# Surrogate-model predictions for possibly hypothetical materials

We ran ML-r2SCAN meta-GGA on MnRhPt [Pmm2] and found that its K/G is 2.2.